bilayer FeI2 | ML-r2SCAN+rVV10 (remark: this method failed a lab check) | work of separation 0.216 J/m²
Pt2Si (112) (I4/mmm)/Al2O3 (100) (C2/m) | ML-r2SCAN+rVV10 with HSE06 band edges (remark: this method failed a lab check) | electron barrier 3.43 eV
Dy2NaRbO4 (P63/mmc, hexagonal) | ML-r2SCAN (remark: without LO-TO splitting) | highest zone-center phonon frequency 565 cm-1
monolayer PdS2 on TiN(110) | ML-r2SCAN+rVV10 | unrelaxed work of separation 2.48 J/m²
Mg2Sr2Li2Ge2Te4Se3 (R-3m, rhombohedral) | ML-r2SCAN | electronic permittivity 8.7
amorphous (SiO2)0.718(B2O3)0.263(P2O5)0.019 | ML-r2SCAN with HSE06's shift (remark: a learned potential made the glass; this method failed a lab check) | estimated Tauc gap 8.20 eV
Be4Ir4Ba (P42/n, tetragonal) | ML-r2SCAN | plasma frequency 2.88 eV
Ra6Am3AlCu6O24 (Cm), Na on Cu's site | an ML model of the study of a defect (r2SCAN, against HSE06's band edges) (remark: further charges may be stable) | defect's formation energy in mid-gap, under the growth that favours it 1.56 eV
Sn3HfO8 (Pmma, orthorhombic), O vacancy | an ML model of the study of a defect (r2SCAN, against HSE06's band edges) (remark: further charges may be stable) | defect's formation energy in mid-gap, under the growth that favours it 0.19 eV
OsEu2H6 (Fm-3m, cubic) | ML-HSE06 | estimated band gap 2.02 eV
Ir2NiTiZr2Ge3 (Amm2, orthorhombic) | ML-r2SCAN | estimated band gap 0.00 eV
Al3Cu2Th (P63/mmc, hexagonal) | ML-r2SCAN | plasma frequency 3.72 eV
La4Si10Pd3Au3 (P3121, trigonal), Au/Si site exchange, charge: 0 | ML-r2SCAN | energy to exchange two nearby atoms 0.21 eV
La8Ge21Sb3Pd8 (P2/m, monoclinic) | ML-r2SCAN | shear modulus 40.6 GPa
RuInBa2O6 (P-3m1, trigonal) | ML-r2SCAN | mean electron effective mass 5.0 m_e
CoV2B (Cmcm, orthorhombic) | ML-r2SCAN | formation energy -0.46 eV/atom
CuInZrSe3 (Cmcm), Zr on Cu's site | ML-r2SCAN with HSE06 band edges (remark: further charges may be stable) | transition level above valence band (+1/0) 0.78 eV
C (0001) (P63/mmc)/CsAgO (101) (I4/m) stack | ML-r2SCAN+rVV10 (remark: this method failed a lab check) | work of separation 0.23 J/m²
Nb5N6 (10-12) (P63/mcm)/CaCO3 (10-14) (R-3c) | ML-r2SCAN+rVV10 with HSE06 band edges (remark: this method failed a lab check) | electron barrier 2.60 eV
(112)-oriented ordered Cd0.5Mg0.5S surface (P-4m2, tetragonal) | ML-r2SCAN+rVV10 | ionization energy 6.52 eV
spinel-type ZnAl2O4 (001) with a Ru (0001) overlayer | ML-r2SCAN+rVV10 with HSE06 band edges | electron barrier 2.68 eV
HfMg2Li2O5 (C2/m, monoclinic), O vacancy | ML-HSE06 (remark: further charges may be stable) | transition level above valence band (+1/0) 4.32 eV
PtPd2Zn3Mg3Cl18 (P-1, triclinic) | ML-r2SCAN and HSE06 | static dielectric constant 5.60
Co5CuS8 (F-43m, cubic) | ML-r2SCAN+rVV10 | bulk modulus 124 GPa
Zn(0001) on N-ended MoN(11−20) (δ-MoN structure) | ML-r2SCAN+rVV10 (remark: this method failed a lab check) | work of separation 0.75 J/m²
Al2Na4S7 (P63/mmc, hexagonal), neutral S vacancy, S-rich regime | ML-r2SCAN+rVV10 | formation energy 0.49 eV
K in Ag at 500 K | ML-r2SCAN | free energy of segregation to grain boundaries -0.86 eV
AcSc4S4 (C2/m) | ML-r2SCAN | plasma frequency 2.54 eV
Al3Sc4Mg9BC12 (P-3m1, trigonal) | ML-r2SCAN | estimated band gap 0.00 eV
amorphous Hf67Si28Al5 oxynitride with 37% N | ML-r2SCAN with HSE06's shift (remark: a learned potential made the glass; this method failed a lab check) | estimated Tauc gap 3.86 eV
MgBe2(AsO4)2 (P21/c) | ML-r2SCAN | mean lattice thermal conductivity with one isotope of each element at 300 K by the Boltzmann equation in r2SCAN 8.5 W/(m K)
amorphous Si0.66Al0.18Ta0.16O1.706N0.19 | an ML model of a learned potential | density 3.23 g/cm³